Estimates, from a fitted model

compound | ML-estimated elastic constant C12 [GPa]
CuPdNi: 128
Sc<sub>0.98</sub>Lu<sub>0.02</sub>: 41.9
Mg<sub>0.94</sub>Al<sub>0.06</sub>Eu: 17.8
Mn<sub>0.8</sub>Fe<sub>0.2</sub>: 83
rhombohedral EuCoO<sub>2</sub> [R-3m]: 80
MoPtV: 191
TlInOSe: 37.1
cubic OZn<sub>2</sub> [Pn-3m]: 72
NaRhF4: 40.4
FeAlS<sub>3</sub>: 38.1
Mg<sub>0.1</sub>Zn<sub>1.9</sub>P: 52
trigonal Al<sub>1.2</sub>Ga<sub>1.8</sub>Ni<sub>2</sub> [P-3m1]: 94
Rh<sub>2.5</sub>O<sub>4.5</sub>: 241
Ti0.91Ni1.09: 134
Eu<sub>2</sub>CdO<sub>4</sub>: 79
SrLiF3: 41.9
hexagonal F<sub>2</sub> [P6<sub>3</sub>/mmc]: 3.57
Co<sub>23</sub>C<sub>6</sub>: 160
SrZrMnHF7: 48.9
Be2ZrO4 [R-3]: 125
Zn<sub>0.97</sub>Mg<sub>0.014</sub>Fe<sub>0.01</sub>Ba<sub>0.0045</sub>Ca<sub>0.0015</sub>PtO<sub>3</sub>: 163
In0.85Ga0.15P: 54
NbMoS: 125
LiCaF<sub>3</sub>: 39.9